# Predictions of a model fitted to DFT for known or invented materials

Formula; Theory; Energy per unit interface area [J/m²]
ZnO (10-10) covered by AuGa2; ML-r²SCAN; 0.7
ZnTe (001) covered by ScIn3; ML-r²SCAN; 0.1